Approximate values from a learned model for possibly hypothetical materials (not calculations).

Crystal, Symmetry, Functional, Effective mass of electrons [m₀]
C2H18MgN2O12S2, P-1, ML-r2SCAN+rVV10, 0.65
PuNaO2, R-3m, ML-DFT-r2SCAN, 5.7
BaSr3O4, Cmmm, ML-DFT-r2SCAN, 0.54
VTl3K3Cl8, R-3m, ML-r2SCAN+U+rVV10, 0.67